Estimates, from a fitted model

# ML-estimated energy gap [electronvolts]; ML-estimated coefficient of thermal expansion [10⁻⁶/K]; ML-estimated Debye characteristic temperature [kelvins]
CsEuSbS₃ [P2₁/c, #14] is 1.56, 20.3, 180
TbSe₄O is 1.51, 14.6, 200
Mn₂NCl is 2.76, 12.5, 330
Mg₀.₅Mn₀.₅O is 4.29, 11.2, 670
RbGaTe₂ is 1.70, 28.3, 150
Li₂Al₂TiS₆ is 1.90, 16.0, 380
Zn₂Si₃O₈ is 6.20, 6.9, 610
Cs₂SnBr₅.₇I₀.₃ is 2.64, 38.7, 120
SbB₃S₇ is 2.62, 18.4, 210
Ni2Se3O8 is 4.09, 14.4, 370
FeHg₂SbCl₄ is 2.06, 26.2, 150
GeSbTe3 is 0.43, 15.1, 170
BiInO₈V₂ [I4₁/amd, #141] is 2.37, 7.2, 340
Zn0.58Mn2.42O4 is 2.03, 8.7, 490
NaDyTe₂ is 2.12, 18.8, 190
Bi₂SeN₂O₁₁ is 3.73, 19.4, 240
Mg3Sb0.81Bi1.19 is 0.16, 20.9, 190
RbSc(SO₃)₂ is 5.47, 18.4, 320
Na₃BiSi₂O₇ [P6₃/m, #176] is 3.90, 12.7, 410
RbLi8Ga3As6 is 1.44, 19.5, 340
NaGd(RuO₃)₂ is 0.42, 9.3, 440
AsLiSe₂Te₂Zr is 0.82, 17.1, 180
Ni₀.₀₈Zn₀.₉₂O [Fm3̄m, #225] is 3.44, 8.8, 440
MnMg₂Sb₂ is 0.84, 15.1, 240